Estimated by a model fitted to DFT

| compound | space group | case | theory | remark | result |
|---|---|---|---|---|---|
| beta-gallia | - | carbon–germanium complex (C_O–Ge_Ga) | ML-estimated DFT-HSE06 | shallow levels aren't counted | donor level (0/+) above Ev 3.14 eV |
| wurtzite aluminium nitride | P63mc | iron–phosphorus complex (Fe_Al–P_Al) | surrogate DFT-HSE06 | shallow levels aren't counted | double donor level (+/2+) above Ev 2.1 eV |
| monoclinic hafnium dioxide | - | boron–sodium complex (B_Hf–Na_i) | ML-estimated DFT-HSE06 | - | binding energy of the complex (energy released on pairing) for B_Hf′ + Na_i^{•} -> (B_Hf-Na_i)^{×} 1.43 eV |
| wurtzite gallium(III) nitride | - | hafnium–hafnium complex (Hf_Ga–Hf_Ga) | ML-DFT-HSE06 | - | binding energy of the complex (energy released on pairing) for Hf_Ga^{•} + Hf_Ga^{•} -> (Hf_Ga-Hf_Ga)^{••} -0.37 eV |
| 3C-carborundum | F-43m | calcium–oxygen complex (Ca_C–O_C) | estimated DFT-HSE06 | shallow levels aren't counted | double donor level (+/2+) above Ev 0.84 eV |
| zinc-blende SiGe | - | platinum–tin complex (Pt_Si–Sn_Ge), chemically ordered alloy | ML-estimated DFT-HSE06 | - | binding energy of the complex (energy released on pairing) for Pt_Si′ + Sn_Ge^{×} -> (Pt_Si-Sn_Ge)′ 0.2 eV |
| α-quartz silicon dioxide | P3221 | phosphorus–scandium complex (P_Si–Sc_Si) | ML-estimated DFT-HSE06 | - | binding energy of the complex (energy released on pairing) for Fermi level at the valence band maximum 0.39 eV |
| MgO | Fm-3m | Cl on O's site next to Sr on Mg's site | surrogate DFT-HSE06 | - | binding energy of the complex (energy released on pairing) for Fermi level at the conduction band minimum 0.11 eV |
| boron nitride | F-43m | iron–silicon complex (Fe_B–Si_B) | ML-DFT-HSE06 | - | binding energy of the complex (energy released on pairing) for Fe_B^{×} + Si_B^{•} -> (Fe_B-Si_B)^{•} 0.1 eV |
| InGaAs2 | P-4m2 | Fe migration by the interstitial mechanism, ordered zinc-blende, charge +3 | ML-predicted DFT-r2SCAN | - | migration barrier 0.82 eV |
| cubic gallium(III) arsenide | - | beryllium–carbon complex (Be_Ga–C_i) | surrogate DFT-HSE06 | - | binding energy of the complex (energy released on pairing) for Be_Ga′ + C_i^{•} -> (Be_Ga-C_i)^{×} 0.96 eV |
| β-trisilicon tetranitride | P63/m | phosphorus interstitial migration, q=+3 | ML-estimated DFT-r2SCAN | - | migration barrier 0.6 eV |
| zinc-blende cadmium(II) telluride | F-43m | palladium interstitial migration, q=0 | ML-DFT-r2SCAN | - | migration barrier 0.47 eV |
| HfZrO4 | Pc | Si migration by the interstitial mechanism, ordered ferroelectric, charge 0 | ML-predicted DFT-r2SCAN | - | migration barrier 1.07 eV |
| disilicon dinitride oxide | Cmc21 | boron–potassium complex (B_Si–K_Si) | ML-predicted DFT-HSE06 | - | binding energy of the complex (energy released on pairing) for B_Si^{×} + K_Si^{•} -> (B_Si-K_Si)^{•} 1.72 eV |
| alpha-germanium | - | silver–nitrogen complex (Ag_Ge–N_Ge) | ML-DFT-HSE06 | - | binding energy of the complex (energy released on pairing) for Ag_Ge′ + N_Ge′ -> (Ag_Ge-N_Ge)′′ 1.3 eV |
| diamond cubic elemental silicon | Fd-3m | fluorine–palladium complex (F_Si–Pd_Si) | ML-predicted DFT-HSE06 | shallow levels aren't counted | acceptor ionization energy (-/0) 0.71 eV |
| tetragonal zirconium oxide | P42/nmc | silver interstitial migration, q=+1 | ML-DFT-HSE06 | - | migration barrier 1.62 eV |
| wurtzite zinc(II) oxide | - | sodium–titanium complex (Na_Zn–Ti_Zn) | ML-estimated DFT-HSE06 | - | binding energy of the complex (energy released on pairing) for neutral pair from neutral constituents 3.4 eV |
| θ-aluminium oxide | C2/m | carbon–chromium complex (C_Al–Cr_i) | ML-estimated DFT-HSE06 | shallow levels aren't counted | acceptor ionization energy (-/0) 4.82 eV |
| cubic indium sesquioxide | - | potassium–manganese complex (K_In–Mn_i) | surrogate DFT-HSE06 | - | binding energy of the complex (energy released on pairing) for K_In^{×} + Mn_i^{•••} -> (K_In-Mn_i)^{•••} 2.25 eV |
| zinc-blende gallium(III) antimonide | F-43m | migration of the Hf_Ga–Va_Ga pair, q=+1 | ML-DFT-r2SCAN | - | migration barrier 1.87 eV |
| rutile germanium oxide | P42/mnm | magnesium–hydrogen complex (Mg_Ge–H_i) | ML-predicted DFT-HSE06 | - | binding energy of the complex (energy released on pairing) for Mg_Ge′ + H_i^{•} -> (Mg_Ge-H_i)^{×} 1 eV |
| zircon-type hafnium orthosilicate | I41/amd | nitrogen interstitial migration, q=-1 | ML-predicted DFT-r2SCAN | - | migration barrier 1.27 eV |